Surrogate-model predictions

Formula, Functional, Remark, Work of separation W_sep [J/m2]
RbTmS2(10-14) [R-3m] deposited on cuprous chromite (1-102) [R-3m], ML-r²SCAN+rVV10, -, 0.8
titanium(10-10) [P63/mmc] deposited on Ba2ZnAs2(010) [Ibam], ML-r²SCAN+rVV10, this method failed a lab check: work of separation, 1.4
gold(001) bonded to niobium disilicide (11−21) (C40 structure), ML-r²SCAN+rVV10, "this method has passed no lab check, and failed one on pairs that react", 2.7
VNi3(001) [I4/mmm] deposited on alumina(01-12) [R-3c], ML-r²SCAN+rVV10, this method failed a lab check: work of separation, 2.9
SrTl(111) [Pm-3m] deposited on rubidium auride (110) [Pm-3m], ML-r²SCAN+rVV10, this method failed a lab check: work of separation, 0.8
platinum silicide (011) [Pnma] deposited on YGa2(10-11) [P6/mmm], ML-r²SCAN+rVV10, -, 2.1
P63/mcm Zr5Al3C(10-10) on Pm-3m MgAg(110), ML-r²SCAN+rVV10, -, 2.6
calcium(001) bonded to Nb-terminated Nb2AlC(0001) (211 MAX structure), ML-r²SCAN+rVV10, "this method has passed no lab check, and failed one on pairs that react", 2.2
sodium(110) bonded to tantalum carbide (001) (rock salt structure), ML-r²SCAN+rVV10, "this method has passed no lab check, and failed one on pairs that react", 0.9
NdGa2(0001) [P6/mmm] deposited on barium hexafluorostannate (10-10) [R-3], ML-r²SCAN+rVV10, this method failed a lab check: work of separation, 2.1
HgIn(10-14) [R-3m] deposited on barium hexafluoronickelate(IV) (11-20) [R-3m], ML-r²SCAN+rVV10, this method failed a lab check: work of separation, 1.8
germanium telluride (100) [Fm-3m] deposited on zinc aluminate (100) [Fd-3m], ML-r²SCAN+rVV10, -, 1.1
cadmium telluride (110) [F-43m] deposited on AlGaAs2(112) [P-4m2] [zincblende (110)], ML-r²SCAN+rVV10, -, 0.5
TiIr3(100) [Pm-3m] deposited on Ir3Ge7(100) [Im-3m], ML-r²SCAN+rVV10, -, 4.1
dinickel germanide (001) [Pnma] deposited on indium phosphide (110) [F-43m], ML-r²SCAN+rVV10, this method failed a lab check: work of separation, 2.3
vanadium aluminum carbide (0001) [P63/mmc] deposited on niobium pentoxide (111) [C2/c], ML-r²SCAN+rVV10, this method failed a lab check: work of separation, 3.3
KPrS2(10-14) [R-3m] deposited on LiAlGe(110) [F-43m], ML-r²SCAN+rVV10, -, 0.7
Fe(110) on TiB(210) (FeB structure), ML-r²SCAN+rVV10, "this method has passed no lab check, and failed one on pairs that react", 4.5
ZrIr3(100) [Pm-3m] deposited on Ba3In2O6(001) [I4/mmm], ML-r²SCAN+rVV10, this method failed a lab check: work of separation, 1.9
TbHg(100) [Pm-3m] deposited on boron nitride (110) [F-43m], ML-r²SCAN+rVV10, this method failed a lab check: work of separation, 2.3
cobalt(111) [Fm-3m] deposited on YbIn(110) [Pm-3m], ML-r²SCAN+rVV10, -, 2.7
Pnma Ni2Ge(100) on R-3m BaGeF6(10-10), ML-r²SCAN+rVV10, this method failed a lab check: work of separation, 0.5
Fd-3m Si(111) on Fm-3m Li2S(111), ML-r²SCAN+rVV10, -, 0.5
rhenium(10-10) [P63/mmc] deposited on TiGa3(001) [I4/mmm], ML-r²SCAN+rVV10, -, 4.4